Estimates, from a fitted model

# ML-estimated fundamental gap [eV]; ML-estimated high-frequency dielectric constant; ML-estimated Debye temperature θ_D [K]
HgS0.95O0.05 1.67 7.4 139
CsCe2Cu0.75Ni0.25Se4 1.40 5.6 184
B₀.₈Ga₁.₂O₃ (No. 152) 5.06 3.1 586
Cs₃SbTe₃ 1.77 4.7 105
Mg3In8Sn3O21 3.49 3.8 453
holmium cesium nickel antimonide (HoCs₀.₆₉Ni₀.₂₃Sb) 0.34 9 164
NaCdGaSe3 2.46 5.1 183
MnS₆Y₂Zn 1.98 6.6 306